Learned estimates of DFT results for materials that may not exist (not calculations):

CuZn2GaTe4 (space group I-42m), temperature: 300 | ML-r²SCAN | isotopically pure average lattice thermal conductivity at 300 K (r2SCAN, BTE): 12.6 W/mK